Surrogate-model predictions

| Compound | Theory | Remark | Work of separation [J/m²] |
|---|---|---|---|
| rhombohedral InSe(0001)/tetragonal Ba₂HfS₄(110) junction | ML-r²SCAN+rVV10 | - | 0.19 |
| face-centered cubic Au(100)/orthorhombic PtSi(100) junction | ML-r²SCAN+rVV10 | - | 2.69 |
| A15 Nb₃Au(100)/cubic PtP₂(100) junction | ML-r²SCAN+rVV10 | this method failed a lab check: work of separation | 3.27 |
| pyrite-type PdAs₂(110)/cubic BaZrO₃(100) junction | ML-r²SCAN+rVV10 | this method failed a lab check: work of separation | 0.74 |
| cubic TmMg(110)/α-Ga(111) junction | ML-r²SCAN+rVV10 | - | 2.48 |
| hexagonal BaAgP(0001)/rhombohedral TlBiTe₂(0001) junction | ML-r²SCAN+rVV10 | - | 1.18 |
| Fm-3m BaSe(100) on Ia-3 Lu2O3(100) | ML-r²SCAN+rVV10 | - | 1.09 |
| caesium chloride-type RuSi(110) with an Ag(111) overlayer | ML-r²SCAN+rVV10 | this method has passed no lab check, and failed one on pairs that react | 2.26 |